Calculated results with some random noise added

alpha-gallium mononitride, pair made of aluminum substituting for gallium and beryllium substituting for gallium
functional: approximate HSE06
binding energy for ($\mathrm{Al_{Ga}}$–$\mathrm{Be_{Ga}}$)′ formed from $\mathrm{Al_{Ga}}^{×}$ + $\mathrm{Be_{Ga}}$′ (positive if bound): 0.03 eV

monoclinic ZrO2 (P21/c), vacancy of O next to a vacancy of O
functional: approximate HSE06
binding energy for ($\mathrm{V_{O}}$–$\mathrm{V_{O}}$)$^{••••}$ formed from $\mathrm{V_{O}}^{••}$ + $\mathrm{V_{O}}^{••}$ (positive if bound): -0.21 eV

beta-trisilicon tetranitride (P6$_{3}$/m, #176), pair made of aluminum substituting for silicon and titanium substituting for silicon
functional: approximate HSE06
binding energy for neutral defects (positive if bound): 0.4 eV

h-boron nitride, pair made of aluminum substituting for boron and oxygen substituting for nitrogen
functional: approximate HSE06
remark: some electrons of Al_B(-2) may be the host's own
binding energy for Fermi energy at the conduction band edge (positive if bound): 2.91 eV

ferroelectric orthorhombic hafnium(IV) oxide, pair made of carbon substituting for oxygen and strontium substituting for hafnium
functional: approximate HSE06
binding energy for Fermi energy at the conduction band edge (positive if bound): -1.66 eV

cubic diindium trioxide, pair made of aluminum substituting for indium and zinc substituting for indium
functional: approximate HSE06
binding energy for ($\mathrm{Al_{In}}$–$\mathrm{Zn_{In}}$)$^{×}$ formed from $\mathrm{Al_{In}}^{×}$ + $\mathrm{Zn_{In}}^{×}$ (positive if bound): 0.48 eV

zinc-blende gallium monophosphide (F-43m, #216), pair made of a gallium-site vacancy and a hydrogen interstitial defect
functional: approximate HSE06
remark: v_Ga can rearrange into a lower defect
binding energy for Fermi energy at the conduction band edge (positive if bound): 1.11 eV

C (Fd-3m), Mg on C's site next to P on C's site
functional: approximate HSE06
binding energy for Fermi energy at mid-gap (positive if bound): 1.7 eV